Estimated by a model fitted to DFT

Calculations on S migration by the vacancy mechanism in SiC in P63mc (4H, on Si's site, paired with a vacancy of Si, charge +2) with ML-estimated HSE06 yield a migration barrier of 6.45 eV.
Calculations on magnesium incorporated on the hafnium sublattice adjacent to lutetium incorporated on the hafnium sublattice in m-HfO2 with estimated HSE06 yield an association energy for neutral defects (isolated defects minus complex) of 0.86 eV.